Estimated by a model fitted to DFT

| Crystal | Theory | Remark | Result |
|---|---|---|---|
| I4/mmm Sr2ZnN2(001) on R-3m NaYS2(10-14) | surrogate r2SCAN+rVV10 | - | work of interfacial separation 1.5 J m⁻² |
| tetragonal AlInP₂ (112) [zincblende (110)] on top of orthorhombic Sr₂Ta₂O₇ (010) | surrogate r2SCAN+rVV10 | - | work of interfacial separation 1.1 J m⁻² |
| hexagonal Y₅Ge₃ (101̄0) on top of cubic YZn (110) | surrogate r2SCAN+rVV10 | - | work of interfacial separation 2.5 J m⁻² |
| P-3m1 CaMg2Bi2(0001) on F-43m AlAs(111)A | surrogate r2SCAN+rVV10 | - | work of interfacial separation 1 J m⁻² |
| tetragonal VNi₃ (101) on top of cubic SrCl₂ (111) | surrogate r2SCAN+rVV10 | this method failed a lab check: work of separation | work of interfacial separation 0.8 J m⁻² |
| Os(0001) on YF3(010) (β-YF3 structure) | surrogate r2SCAN+rVV10 | this method failed a lab check: a work of adhesion's change between two substrates | work of separation (WoS) 0.4 J m⁻² |
| P42/mnm TaO2(110) on Pnma PtSi(100) | surrogate r2SCAN+rVV10 | - | work of interfacial separation 1.7 J m⁻² |
| bcc Li (110) on top of hexagonal Hf₅Ge₃ (101̄0) | surrogate r2SCAN+rVV10 | - | work of interfacial separation 2 J m⁻² |